| Crystal | Symmetry | Functional | Transport spin polarization [%] |
|---|---|---|---|
| FeMn12Rh3 | P4/mmm | ML-r²SCAN | -5 |